These calculated values have been blurred a little, so none is exact.

The approximate DFT (r2SCAN) prediction for the activation energy of diffusion of W migration by the vacancy mechanism in Nb (Im-3m, bcc, on Nb's site, paired with a vacancy of Nb) is about 3.7 eV.
With approximate DFT (r2SCAN), the activation energy of diffusion for Vac_Ni-mediated Ag_Ni diffusion in Ni is 2.5 eV.
For reference, the approximate DFT (r2SCAN) activation energy of diffusion for Si migration by the vacancy mechanism in Mo (Im-3m, bcc, on Mo's site, paired with a vacancy of Mo) is 3.9 eV.
In this work, the activation energy of diffusion for Vac_Ti-mediated Re_Ti diffusion in hcp Ti (P63/mmc) at the approximate DFT (r2SCAN) level is 3.2 eV.
Within the approximate DFT (r2SCAN) approximation, the activation energy of diffusion for In migration by the vacancy mechanism in Mo (Im-3m, bcc, on Mo's site, paired with a vacancy of Mo) takes the value about 3.71 eV.
In approximate DFT (r2SCAN), the activation energy of diffusion associated with In migration by the vacancy mechanism in Mo (Im-3m, bcc, on Mo's site, paired with a vacancy of Mo) is about 5.0 eV.
